Surrogate-model predictions

Au(i) diffusion in wurtzite beryllium oxide (1+ charge state) was studied in surrogate HSE06, where its migration barrier equals 0.79 eV.
Within ML-estimated r2SCAN, Mn(i) diffusion in monoclinic zirconia (neutral charge state) is found to have a migration barrier of 2.48 eV.
Within surrogate HSE06, Ca on C's site next to a vacancy of C in C (Fd-3m) (remark: shallow levels aren't counted) is found to have an E(-2/-3) - E_VBM of 4.41 eV.
Within estimated HSE06, a substitutional Li impurity at the B site adjacent to B on the As site in cubic boron arsenide is found to have a binding energy ((B(As)–Li(B))⁻¹ formed from B(As)⁻¹ + Li(B)⁰, energy cost of separating the pair) of 1.48 eV.